ML estimates (not simulated directly):

NbSn/a-SiO2 gate stack | ML-r2SCAN meta-GGA (remark: a learned potential made the glass; this method failed a lab check) | effective work function 4.45 eV
PtTi/a-HfO2 gate stack | ML-r2SCAN meta-GGA (remark: a learned potential made the glass; this method failed a lab check) | effective work function 3.77 eV
Tl3Ir on amorphous ZrO2 | ML-r2SCAN meta-GGA (remark: a learned potential made the glass; this method failed a lab check) | effective work function 3.92 eV
Rh/a-ZrO2 gate stack | ML-r2SCAN meta-GGA (remark: a learned potential made the glass; this method failed a lab check) | effective work function 4.76 eV
crystalline Ta3Zn/a-ZrO2 gate stack, with 2 interfacial O atoms per nm² | ML-r2SCAN meta-GGA (remark: a learned potential made the glass; this method failed a lab check) | effective work function 3.74 eV
Ga3Ag on amorphous HfSiO4 | ML-r2SCAN meta-GGA (remark: a learned potential made the glass; this method failed a lab check) | effective work function 4.18 eV
Hf3Ru/a-HfSiO4 gate stack | ML-r2SCAN meta-GGA (remark: a learned potential made the glass; this method failed a lab check) | effective work function 3.92 eV
BaSn/a-HfO2 gate stack | ML-r2SCAN meta-GGA (remark: a learned potential made the glass; this method failed a lab check) | effective work function 3.29 eV
SrZr/a-Al2O3 gate stack | ML-r2SCAN meta-GGA (remark: a learned potential made the glass; this method failed a lab check) | effective work function 3.27 eV
Ag3Ta on amorphous ZrO2 | ML-r2SCAN meta-GGA (remark: a learned potential made the glass; this method failed a lab check) | effective work function 3.97 eV
crystalline V3Zr on amorphous HfO2 | ML-r2SCAN meta-GGA (remark: a learned potential made the glass; this method failed a lab check) | effective work function 3.59 eV
IrBe on amorphous ZrO2 | ML-r2SCAN meta-GGA (remark: a learned potential made the glass; this method failed a lab check) | effective work function 4.25 eV